A fitted model's guesses for materials that may not exist

crystal	space group	theory	enthalpy of formation [eV/atom]
orthorhombic CaLuH₁₁OsPt	Ama2, no. 40	ML-r2SCAN	-0.42
YSi2Ge2	P-6	ML-r2SCAN	-0.25